Approximate values from a learned model (not first-principles results).

1. GdSiO₃ (No. 62), (100) face: ML-RPBE adsorption energy of OH by RPBE -1.10 eV
2. Co₉Ge₈Sb₂ (No. 2), (2̄12) face: ML-RPBE adsorption energy of H by RPBE -0.25 eV
3. NbNi₃Al₂ (No. 164), (011̄2) face: an ML model of the study of adsorption in HSE06 (starting from r2SCAN's structures) adsorption energy of H by HSE06 -0.97 eV
4. TaTi₇ (No. 229), (110) face: ML-RPBE adsorption energy of O by RPBE -3.08 eV
5. Co₂MnSi (No. 225), (110) face: ML-RPBE adsorption energy of OH by RPBE -0.46 eV
6. ScRhPb (No. 189), (112̄1) face: ML-RPBE adsorption energy of H by RPBE -0.43 eV
7. FePt4 (I4/m), (121) surface: ML-RPBE adsorption energy of H by RPBE -0.34 eV
8. wolframite-type ZnWO₄, (111̄) face: ML-RPBE adsorption energy of H by RPBE 0.57 eV
9. Ru₂ZrGa (No. 225), (110) face: ML-RPBE adsorption energy of N by RPBE -1.23 eV
10. FeAg (No. 123), (112) face: ML-RPBE adsorption energy of H by RPBE -0.32 eV
11. SrYInO₄ (No. 29), (100) face: ML-RPBE adsorption energy of OH by RPBE 0.89 eV
12. BiPdTe (P63/mmc), (20-21) surface: ML-r2SCAN meta-GGA adsorption energy of H by r2SCAN 0.19 eV
13. W₂₁In₂B₆ (No. 225), (331) face: an ML model of the study of adsorption in HSE06+D4 (starting from r2SCAN's structures) adsorption energy of F by HSE06+D4 -1.81 eV
14. Mo₃Te₃I (No. 148), (101̄1) face: an ML model of the study of adsorption in HSE06 (starting from r2SCAN's structures) adsorption energy of H by HSE06 0.17 eV
15. Ag₂Ni₂Al (No. 15), (112) face: ML-RPBE adsorption energy of CO by RPBE -1.61 eV
16. SrCo₂Ga₅ (No. 71), (010) face: ML-RPBE adsorption energy of H2O by RPBE -0.48 eV
17. CrGeSbO₆ (No. 102), (100) face: ML-RPBE adsorption energy of N by RPBE 2.09 eV
18. YCu₄P₂ (No. 136), (100) face: an ML model of the study of adsorption in HSE06 (starting from r2SCAN's structures) adsorption energy of H by HSE06 -0.57 eV
19. Co4Ni2Rh3 (C2/m), (10-1) surface: an ML model of the study of adsorption in HSE06+D4 (starting from r2SCAN's structures) adsorption energy of CO by HSE06+D4 -2.09 eV
20. YRhZr (No. 216), (111) face: ML-r2SCAN meta-GGA adsorption energy of F by r2SCAN -3.21 eV
21. Sc₂Si₂Se (No. 187), (0001) face: an ML model of the study of adsorption in HSE06+D4 (starting from r2SCAN's structures) adsorption energy of F by HSE06+D4 -1.91 eV
22. BeVCoRu (No. 225), (110) face: an ML model of the study of adsorption in HSE06+D4 (starting from r2SCAN's structures) adsorption energy of H by HSE06+D4 -1.10 eV
23. Pt₂InAl (No. 139), (112) face: ML-RPBE adsorption energy of O by RPBE 0.27 eV
24. YCu₅Al₇ (No. 44), (001) face: ML-RPBE adsorption energy of H by RPBE -0.34 eV